ML estimates for real and hypothetical materials (not first-principles results):

ML-r2SCAN meta-GGA gives PdNaF4 (space group C2/m) (at 300 K) a percent 4-phonon contribution to τ⁻¹ of heat-carrying phonons of 20.1.
ML-r2SCAN meta-GGA predicts that Rh3NiNb2Sr5O15 (space group Im-3m) (remark: probably metallic, and in good metals electrons carry most of the heat) has an amorphous limit of the lattice thermal conductivity of 1.42 W/(m·K).